All results below come from a machine-learned surrogate that estimates what the named method would give; none is a calculation or measurement. Some random noise has been added.

The ML-HSE value of the binding energy E_b (neutral defects, > 0 is attractive) for the B_i–Ag_i pair in CuAu-type InGaAs2 (atomically ordered alloy) is 0.81 eV.
Property: relaxed separation work; system: a layer of rhodium (111) on a substrate of strontium hafnate (001) with B at a dose of 1.1e15 cm^-2 sandwiched between them (remark: this method failed a lab check: a work of adhesion's change between two substrates); ML-r2SCAN+rVV10 value: 2.6 J/m².
The ML-HSE functional places the binding energy E$_b$ (neutral defects, > 0 is attractive) for interstitial Co next to interstitial Nb in zinc-blende ZnS (F-43m) at about 2.35 eV.
We consider one N atom in an interstitial position at the buried interface of molybdenum disilicide-covered germanium (001) (remark: an idealized interface), for which the ML-r²SCAN segregation energy per atom (most stable interface position minus a position inside the semiconductor) is about -2.4 eV.
Turning to the Se_Si-W_Si associate in diamond cubic elemental silicon (Fd-3m), the ML-HSE binding energy (positive if they attract) (between neutral defects) amounts to about 2.0 eV.
Density functional theory with ML-HSE puts the binding energy (neutral pair from neutral constituents, energy released on pairing) for Co on Ce's site next to Te on O's site in ceria (CeO2) (Fm-3m) at about 5.9 eV.
ML-r²SCAN predicts the energy of segregation (dopant at the optimal interface site minus dopant in the semiconductor) for the a-Lu0.8Nb0.2O1.7/germanium (001) interface with an interstitial Zr atom (remark: an idealized interface; a learned potential made the glass) to be about -5.17 eV.
Here the complex binding energy (neutral pair from neutral constituents, positive if bound) for a Sc dopant on an Al site paired with an Au dopant on an Al site in wurtzite aluminium nitride (P6₃mc) is given by ML-HSE as 0.49 eV.
Estimated defect-pair binding energy (all species neutral, positive for attraction) for an added W atom on top of the layer and a single Cr atom replacing Te on neighbouring sites in ML molybdenum ditelluride (ML-HSE): 1.2 eV.
For reference, the ML-r²SCAN segregation energy for an interface between HfRu and silicon (001) containing Zr at an interstitial site (remark: an idealized interface) is about -2.4 eV.
Turning to Mn on C's site next to Sb on C's site in diamond (C), the ML-HSE E$_b$ (isolated defects minus complex) for neutral defects amounts to 4.42 eV.
Question: For one Mo atom in an interstitial position in the interfacial region of scandium monogermanide/silicon (001) (remark: an idealized interface), what is the segregation energy (final minus initial energy as the dopant leaves the semiconductor interior for the best interface site) in ML-r²SCAN? Answer: -2.67 eV.
The ML-r²SCAN bulk-to-interface transfer energy (dopant energy at the best interface site minus that in the semiconductor) for N on the Si sublattice at an interface site in the a-SrO/SiGe (001) stack (remark: an idealized interface; a learned potential made the glass) is -1.9 eV.
For a Nb–S defect pair (Nb(i)–S(i)) in C-type yttrium sesquioxide, the ML-HSE binding energy (neutral pair from neutral constituents, isolated defects minus complex) is about 5.52 eV.
Checked the ML-r2SCAN+rVV10 relaxed separation work (lower of the values for leaving the impurity on the film or on the substrate) for antimony (0001) in contact with lanthanum phosphate (010) across an interface containing 9.3 Cl atoms per square nanometre (remark: this method failed a lab check: a work of adhesion's change between two substrates) and got about 0.5 J/m².
Method: ML-r²SCAN; property: work of separation (relaxed, with the impurity staying on whichever surface gives the lower energy); structure: copper (111) in contact with N-ended tungsten carbide-structured tantalum nitride (10-12) across an interface containing 5.8 atoms of F per square nanometre (remark: not checked against measurements); value: about 0.1 J/m².
The work of adhesion (energy per area to part the interface into relaxed surfaces, leaving the impurity where the energy is lower) for rhodium (111) on cobalt monosilicide (001) with Si at 0.60 monolayer coverage between them (remark: this method has passed no lab check, and failed one on pairs that react), according to ML-r2SCAN+rVV10, is about 2.8 J/m².
